Q: What does ML-DFT-r2SCAN give for triclinic Sc4Ti3O12 [P1]?
A: The atomization energy per atom with SOC is 6.93 eV/atom.